Learned estimates of DFT results for possibly hypothetical materials

CaTeO4 (space group P2/c)
functional: ML-HSE06
remark: without LO-TO splitting
top optical phonon: 813 cm-1

Cl1 Cs1 O4 (space group I4₁/a)
functional: ML-HSE06
remark: without LO-TO splitting
top optical phonon: 1164 cm-1

Mg1 Na2 S4 Sn1 (space group C2)
functional: ML-r2SCAN+rVV10
remark: without LO-TO splitting
top optical phonon: 375 cm-1

Co1 Cu2 S5 Zr1 (space group C2/m)
functional: ML-r2SCAN+U
remark: without LO-TO splitting
top optical phonon: 371 cm-1

CrCd2AsF12 (space group Cm)
functional: ML-PBEsol+U
remark: without LO-TO splitting
top optical phonon: 718 cm-1

Cd1 S4 Zn1 (space group P2₁/c)
functional: ML-r2SCAN+rVV10
remark: without LO-TO splitting
top optical phonon: 508 cm-1

Mo1 O3 (space group Ima2)
functional: ML-r2SCAN+U
remark: without LO-TO splitting
top optical phonon: 1025 cm-1

In8 O8 Pt1 (space group Cc)
functional: ML-r2SCAN
remark: without LO-TO splitting
top optical phonon: 584 cm-1

BaYMnTe4 (space group P21/m)
functional: ML-r2SCAN+rVV10
remark: without LO-TO splitting
top optical phonon: 217 cm-1

Rb2PaTaO6 (space group Fm-3m)
functional: ML-r2SCAN
remark: without LO-TO splitting
top optical phonon: 799 cm-1

B3 Be1 Ga9 N2 (space group R3̄m)
functional: ML-HSE06
remark: without LO-TO splitting
top optical phonon: 938 cm-1

F6 Li1 Lu1 Mg1 (space group P312)
functional: ML-r2SCAN
remark: without LO-TO splitting
top optical phonon: 546 cm-1